Q: What does ML-HSE06 give for tetragonal Bi2MgO4 [P42/mbc]?
A: The clamped-ion dielectric permittivity ε(∞) is 4.29.

Q: What does ML-r2SCAN give for hexagonal Hf4AuInN2 [P-6m2]?
A: The estimated VBM–CBM gap is 0.00 eV.

Task: estimate the ML-r2SCAN result for Ge22Se46Te21S11 glass (remark: a learned potential made the glass).
Answer: static relative permittivity 10.6

Task: estimate the ML-r2SCAN result for monoclinic Sc3Zn3Ag4Pt2 [C2/m].
Answer: electrical resistivity at 300 K 28.3 micro-ohm cm